Values estimated by a neural network for known or invented materials (not simulated directly):

ML-r2SCAN meta-GGA run on orthorhombic arsenic monoxide [Pmmn] finished: estimated minimum vertical gap between the valence and conduction bands = 0.99 eV